Compound; Symmetry; System; Method; Cutoff frequency for 50% of the phonon heat transport [cm-1]
ordered Cd₀.₅Zn₀.₅Se; R3m; for T = 300 K; ML-r²SCAN+rVV10; 35